formula, symmetry, case, theory, remark, formation energy E_f of the defect with charge -1 for a Fermi level at the top of the valence band [eV]
gallium monosulfide (GaS), "P6_3/mmc, no. 194", "F substitutional on S (FS), in the growth that favours it most", ML-r2SCAN+rVV10 with HSE06 band edges, further charges may be stable, 2.99
BaSm2In2O7, R-3m, "Yb on Ba's site, in the growth that favours it most", ML-r2SCAN with HSE06 band edges, further charges may be stable, 5.71